Surrogate-model predictions

When titanium substituting for carbon next to interstitial carbon in C (Fd-3m) is calculated with ML-predicted HSE06 (remark: shallow levels aren't counted), the position of the +2/+1 level above the VBM is 1.1 eV.
We ran ML-HSE06 on a complex of substitutional Si on the C site and a vacancy left by a missing Si atom at nearest-neighbour separation in 4H-SiC (remark: shallow levels aren't counted) and found that its ε(0/-1) above the valence band maximum is 1.48 eV.
We ran estimated HSE06 on Sb on Al's site next to W on Al's site in wurtzite AlN (P63mc) (remark: shallow levels aren't counted) and found that its position of the +5/+4 level above the VBM is 0.73 eV.
When the V_O-Cu_i complex in monoclinic HfO2 (P21/c) is calculated with ML-estimated HSE06 (remark: shallow levels aren't counted), the E(-1/-2) − E_VBM is 5.39 eV.
When the Na_Al-O_La pair in rhombohedral LaAlO3 (R-3c) is calculated with ML-estimated HSE06 (remark: shallow levels aren't counted), the energy of the -3/-4 transition above the valence band top is 3.83 eV.
When a nearest-neighbor pair of a Zr_i interstitial and substitutional Ta on the Hf sublattice in HfZrO4 (Pc) (an ordered alloy) is calculated with estimated HSE06 (remark: shallow levels aren't counted), the location of ε(+2/+1) above the valence band edge is 4.15 eV.
When a complex of B at a Si site and Hf at a Si site in alpha-quartz SiO2 is calculated with ML-predicted HSE06 (remark: shallow levels aren't counted), the transition level for +1/0 relative to the VBM is 0.33 eV.
When a Mg_Al substitution paired with Mn on the Al site in alpha-Al2O3 (R-3c) is calculated with ML-predicted HSE06 (remark: shallow levels aren't counted), the 0/-1 level relative to the VBM is 2.68 eV.
When the first-neighbour pair formed by the V_Zr defect and the Zr monovacancy in monoclinic ZrO2 (P21/c) is calculated with surrogate HSE06 (remark: shallow levels aren't counted), the transition level for -2/-3 relative to the VBM is 2.15 eV.
When Mo on Ga's site next to O on N's site in wurtzite GaN is calculated with ML-predicted HSE06 (remark: shallow levels aren't counted), the transition level above valence band (+2/+1) is 1.72 eV.
We ran estimated HSE06 on the first-neighbour pair formed by substitutional K on the In site and Y at a site normally held by Zn in InGaZnO4 (P2/m) (an ordered alloy) (remark: shallow levels aren't counted) and found that its energy of the 0/-1 transition above the valence band top is 0.76 eV.
When the P-on-In substitution and the Sc_In substitutional defect side by side in cubic In2O3 is calculated with ML-predicted HSE06 (remark: shallow levels aren't counted), the +2/0 thermodynamic level (from VBM) is 2.57 eV.